Provenance: each value below was estimated by a machine-learned model emulating the named method, and none was calculated or measured. Some random noise has been added.

The value we adopt for the ML-predicted r2SCAN interface segregation energy (referenced to the dopant inside the semiconductor, negative if the best interface site attracts it) of the Ru interstitial at the Ge(111) face beneath a layer of Ca5Si3 (relaxed from COD 1525743) (remark: an idealized interface) is about -2.0 eV.
In ML-predicted r2SCAN, the interfacial segregation energy associated with a single Na interstitial placed at the PtSi-on-Ge(110) interface (remark: an idealized interface) is about -0.9 eV.
Based on ML-predicted r2SCAN, the solute segregation energy (energy with the dopant at its preferred interface site less that with it in the semiconductor) for substitutional Zn on the Si site at the buried interface of Pt2Si-covered Si(111) (remark: an idealized interface) is estimated at -0.7 eV.
For the S interstitial at the interface between Pt3In and Si(001) (remark: an idealized interface), ML-predicted r2SCAN gives the interfacial segregation energy (energy at the preferred interface site, taking the semiconductor interior as zero) as -2.37 eV.
For reference, the ML-predicted r2SCAN interface segregation energy for an extra Al atom between lattice sites in the interfacial region of Er/Si(001) (remark: an idealized interface) is -3.9 eV.
For one Al atom in an interstitial position sitting between the Gd3Si5 film and the Ge(001) surface (remark: an idealized interface), the ML-predicted r2SCAN bulk-to-interface segregation energy is about -3.0 eV.
Property: segregation energy (final minus initial energy as the dopant leaves the semiconductor interior for the best interface site); system: the S_i defect in the interfacial region of HfGe (FeB type)/Si(111) (remark: an idealized interface); ML-predicted r2SCAN value: -1.4 eV.
The predicted segregation energy (negative when the best interface site is more stable than a site inside the semiconductor) for a single C atom replacing Si at the interface of Pt3In on Si(110) (remark: an idealized interface), using ML-predicted r2SCAN, is -1.6 eV.
For the Zn_i defect at the Ge(110) face beneath a layer of Ni3Sn4 (relaxed from COD 2106093) (remark: an idealized interface), the interfacial dopant segregation energy at the ML-predicted r2SCAN level of theory is -2.1 eV.
Checked the ML-predicted r2SCAN energy of segregation (dopant at the optimal interface site minus dopant in the semiconductor) for Bi on the Si sublattice at the interface of V2C on Si(001) (remark: an idealized interface) and got about -1.5 eV.
The ML-predicted r2SCAN data give the segregation energy per atom (most stable interface position minus a position inside the semiconductor) for substitutional S on the Si site at the boundary between Si(001) and a film of AuAl2 (remark: an idealized interface) as -2.59 eV.
The ML-predicted r2SCAN data give the energy of segregation (dopant at the optimal interface site minus dopant in the semiconductor) for Ti at an interstitial site located at the Si(001)/PdSn3 boundary (remark: an idealized interface) as about -2.20 eV.
The table lists the ML-predicted r2SCAN interface segregation energy (referenced to the dopant inside the semiconductor, negative if the best interface site attracts it) for a single Zn interstitial in the interfacial region of Ni3Sb/Si(001) (remark: an idealized interface) as -2.6 eV.
Next is Al at a site normally held by Ge at the Y5Ge3 (Mn5Si3 type)/Ge(111) interface (remark: an idealized interface), where ML-predicted r2SCAN puts the interface segregation energy (lowest-energy interface site minus semiconductor bulk site) at -0.7 eV.
Estimated interfacial segregation energy for the B_i defect sitting between the Pt film and the Si(110) surface (remark: an idealized interface) (ML-predicted r2SCAN): -3.88 eV.
For the Mg/Si(111) interface with an extra Zn atom between lattice sites (remark: an idealized interface), the interfacial segregation energy at the ML-predicted r2SCAN level of theory is about -2.4 eV.
Note on the Cl interstitial at the interface between V3Pd and Si(111) (remark: an idealized interface): energy of segregation (dopant at the optimal interface site minus dopant in the semiconductor) with ML-predicted r2SCAN is -3.8 eV.
